# Neural-network predictions for real and hypothetical materials

With ML-r2SCAN+rVV10, we obtain for amorphous Si0.149B0.851:H (33 at.% H, 2.240 g/cc) (remark: a learned potential made the glass) a formation energy of 0.20 eV/atom.
Calculations on amorphous Al52Ta48 oxide with ML-r2SCAN+rVV10 (remark: a learned potential made the glass) yield a formation energy of -3.10 eV/atom.
Calculations on a (201) slab of CdGe2O5 (Pm) (from the bulk band edges) with ML-HSE06 yield an ionization energy of 8.44 eV.
Calculations on the Mn_Ti + Ti_Mn antisite pair in Cu2MnTi3S8 (R-3m) (charge: 0) with ML-r2SCAN yield a formation energy of a pair of neighbouring anti-site defects of 0.09 eV.